# Learned estimates of DFT results for materials that may not exist

[ML-r2SCAN+rVV10] Sn0.91Ga0.09O1.42N0.36 glass (remark: a learned potential made the glass): cation coordination number (mean) = 5.55
[ML-r2SCAN+rVV10] B2O3-PbO-TiO2 glass (32.5 mol% B2O3 and 31.8 mol% TiO2, balance PbO) (remark: a learned potential made the glass): cation coordination number (mean) = 4.51
[ML-r2SCAN+rVV10] B0.83Al0.17O0.6N0.6 glass (remark: a learned potential made the glass): cation coordination number (mean) = 3.41
[ML-r2SCAN+rVV10] Al2O3-HfO2-ZrO2 glass (35.1 mol% HfO2 and 29.7 mol% ZrO2, balance Al2O3) (remark: a learned potential made the glass): cation coordination number (mean) = 5.51
[ML-r2SCAN+rVV10] amorphous Te50Zn42Al8 oxide (remark: a learned potential made the glass): cation coordination number (mean) = 4.19
[ML-r2SCAN+rVV10] amorphous La52Nb29Fe19 oxide (remark: a learned potential made the glass): cation coordination number (mean) = 6.38
[ML-r2SCAN+rVV10] Si0.38Al0.24La0.2B0.18O1.19N0.33 glass (remark: a learned potential made the glass): cation coordination number (mean) = 4.50
[ML-r2SCAN+rVV10] Al2O3-SiO2-ZrO2-Y2O3 glass (31.2 mol% Al2O3, 25.5 mol% ZrO2 and 10.6 mol% Y2O3, balance SiO2) (remark: a learned potential made the glass): cation coordination number (mean) = 5.02
[ML-r2SCAN+rVV10] amorphous Zn82Sn12In6 oxide (remark: a learned potential made the glass): cation coordination number (mean) = 4.46
[ML-r2SCAN+rVV10] Ta2O5-WO3 glass (36.1 mol% WO3, balance Ta2O5) (remark: a learned potential made the glass): cation coordination number (mean) = 5.49
[ML-r2SCAN+rVV10] Hf0.57Mg0.43O1.28N0.19 glass (remark: a learned potential made the glass): cation coordination number (mean) = 5.54
[ML-r2SCAN+rVV10] B2O3-GeO2-SiO2 glass (26.6 mol% B2O3 and 24.1 mol% SiO2, balance GeO2) (remark: a learned potential made the glass): cation coordination number (mean) = 3.58
[ML-r2SCAN+rVV10] amorphous Ta47Bi44Ti9 oxide (remark: a learned potential made the glass): cation coordination number (mean) = 5.71
[ML-r2SCAN+rVV10] amorphous Hf82Al12Mg6 oxynitride with 15% N (remark: a learned potential made the glass): cation coordination number (mean) = 5.96
[ML-r2SCAN+rVV10] amorphous Si53Au32Ca15 oxide (remark: a learned potential made the glass): cation coordination number (mean) = 4.56
[ML-r2SCAN+rVV10] Si0.58Al0.42O0.95N0.56 glass (remark: a learned potential made the glass): cation coordination number (mean) = 4.13
[ML-r2SCAN+rVV10] amorphous Sn50W27Ge23 oxide (remark: a learned potential made the glass): cation coordination number (mean) = 5.25
[ML-r2SCAN+rVV10] Si0.56Ca0.44O0.85N0.48 glass (remark: a learned potential made the glass): cation coordination number (mean) = 4.92
[ML-r2SCAN+rVV10] P2O5-WO3 glass (36.1 mol% WO3, balance P2O5) (remark: a learned potential made the glass): cation coordination number (mean) = 4.45
[ML-r2SCAN+rVV10] Al0.87Si0.13O0.63N0.63 glass (remark: a learned potential made the glass): cation coordination number (mean) = 4.22
[ML-r2SCAN+rVV10] amorphous Zr59Hf28Al13 oxide (remark: a learned potential made the glass): cation coordination number (mean) = 6.28
[ML-r2SCAN+rVV10] Si0.93Ti0.07O0.17N1.22 glass (remark: a learned potential made the glass): cation coordination number (mean) = 4.11
[ML-r2SCAN+rVV10] amorphous Al48Mg23La22Hf7 oxynitride with 36% N (remark: a learned potential made the glass): cation coordination number (mean) = 4.79
[ML-r2SCAN+rVV10] ZrO2-Ta2O5-TiO2 glass (22 mol% Ta2O5 and 17.1 mol% TiO2, balance ZrO2) (remark: a learned potential made the glass): cation coordination number (mean) = 6.16